Neural-network predictions for known or invented materials

According to ML-r2SCAN+rVV10 with HSE06 band edges, CsPbF3(100) [Pm-3m] contacted by Au(100) [Fm-3m] (remark: this method failed a lab check) has an n-type Schottky barrier height of 2.34 eV.

At the ML-r2SCAN+rVV10 with HSE06 band edges level, MoSe2(0001) [P63/mmc] contacted by PtSn2(110) [Fm-3m] (remark: this method failed a lab check) shows an n-type Schottky barrier height of 0.57 eV.

According to ML-r2SCAN+rVV10 with HSE06 band edges, LaInO3(100) [Pnma] contacted by La(100) [Fm-3m] (remark: this method failed a lab check) has an n-type Schottky barrier height of 0.48 eV.

According to ML-r2SCAN+rVV10 with HSE06 band edges, P63/mmc Ti(10-10) on P-3m1 HfSe2(0001) (remark: this method failed a lab check) has an n-type Schottky barrier height of 0.18 eV.

At the ML-r2SCAN+rVV10 with HSE06 band edges level, Fm-3m Ag(110) on Fdd2 PdF4(100) (remark: this method failed a lab check) shows an n-type Schottky barrier height of 1.00 eV.

According to ML-r2SCAN+rVV10 with HSE06 band edges, BaHI(001) [P4/nmm] contacted by Sb2Te(0001) [P-3m1] (remark: this method failed a lab check) has an n-type Schottky barrier height of 1.85 eV.

At the ML-r2SCAN+rVV10 with HSE06 band edges level, K3As(0001) [P63/mmc] contacted by Ti(0001) [P63/mmc] (remark: this method failed a lab check) shows an n-type Schottky barrier height of -0.13 eV.

At the ML-r2SCAN+rVV10 with HSE06 band edges level, ScPtSb(100) [F-43m] contacted by ZrSi(001) [Cmcm] (remark: this method failed a lab check) shows an n-type Schottky barrier height of 0.85 eV.

At the ML-r2SCAN+rVV10 with HSE06 band edges level, CdS(10-10) [P63mc] contacted by WSi2(110) [I4/mmm] (remark: this method failed a lab check) shows an n-type Schottky barrier height of 0.32 eV.

According to ML-r2SCAN+rVV10 with HSE06 band edges, Cmcm VB(010) on R-3m RbNdS2(0001) (remark: this method failed a lab check; 4f levels left out) has an n-type Schottky barrier height of 2.74 eV.

According to ML-r2SCAN+rVV10 with HSE06 band edges, Al2O3(100) [C2/m] contacted by LiZn(100) [Fd-3m] (remark: this method failed a lab check) has an n-type Schottky barrier height of 1.33 eV.

At the ML-r2SCAN+rVV10 with HSE06 band edges level, MgF2(110) [P42/mnm] contacted by TiGe2(010) [Fddd] (remark: this method failed a lab check) shows an n-type Schottky barrier height of 2.71 eV.